| compound | symmetry | theory | result |
|---|---|---|---|
| Mg$_2$Sc$_2$ZnNiPt$_2$ | F$\bar{4}$3m | ML-r2SCAN meta-GGA | sunlight absorbed by an opaque piece 34.4 % |
| YMg6CuSn6Pt3 | C2/m | ML-r2SCAN meta-GGA | resistivity times mean free path 19.2 ×10⁻¹⁶ Ω m² |
| Y$_9$Al$_6$V$_2$PdF$_9$ | P$\bar{6}$2m | ML-r2SCAN meta-GGA | interband ε2 (0.75 eV) 15.3 |
| HfMnIr$_2$ | Fm$\bar{3}$m | ML-r2SCAN meta-GGA | permittivity at 633 nm (ε1) 1.7 |
| SrCa$_5$Te$_6$ | C2/m | ML-r2SCAN+rVV10 | mean phonon frequency 121 cm-1 |
| RbCa5Cl11 | Pmn21 | ML-r2SCAN+rVV10 shifted to the HSE06 gap | onset of direct absorption at 1 per μm 7.00 eV |
| NaPaP$_2$O$_6$ | R$\bar{3}$ | ML-r2SCAN meta-GGA | distance to the next conduction band 0.04 eV |
| Sc$_2$Al$_2$Ge | Cmcm | ML-r2SCAN+rVV10 | states at Fermi level 0.470 per eV per atom |
| InGaSb (In content 12.5%)–In$_{0.1875}$Al$_{0.625}$Ga$_{0.1875}$As$_{0.25}$Sb$_{0.75}$ heterointerface grown on GaSb(001) | - | ML-HSE06 + SOC | predicted first layer's gap 0.453 eV |
| K2Ag2TiS4 | I-42m | ML-r2SCAN+rVV10 shifted to the HSE06 gap | refractive index at 589 nm (along c) 2.36 |
| BaCa$_4$Se$_5$ | C2/m | ML-r2SCAN and r2SCAN+rVV10 | highest polar longitudinal frequency 256 cm-1 |
| Sc$_2$PtAs | Cmcm | ML-r2SCAN meta-GGA | rms Fermi velocity 4.42 ×10⁵ m/s |